Estimates for ideal, clean interfaces

With ML-predicted r2SCAN+rVV10, we obtain for the P42/mnm TiO2(100)/Fm-3m SrSe(100) interface a work of separation of 0.7 J/m².
Calculations on the P213 RhSi(100)/Fm-3m LaTe(100) interface with ML-predicted r2SCAN+rVV10 yield a work of separation of 2 J/m².
With ML-predicted r2SCAN+rVV10, we obtain for the Pm-3m LaMg(111)/Pm-3m PbTiO3(110) interface (remark: this method failed a lab check: work of separation) a work of separation of 2.4 J/m².
Calculations on the I4/mmm NbPd3(001)/Fm-3m VN(100) interface with ML-predicted r2SCAN+rVV10 yield a work of separation of 2.8 J/m².